formula  symmetry  system  method  remark  result
Sm2OS2  P21/c  at 300 kelvin  ML-r2SCAN  -  k_L (no isotope scattering) 3.7 W m⁻¹ K⁻¹
amorphous B66K34 oxynitride with 28% N  -  -  ML-r2SCAN with HSE06's shift  a learned potential made the glass; this method failed a lab check  estimated Tauc gap 5.12 eV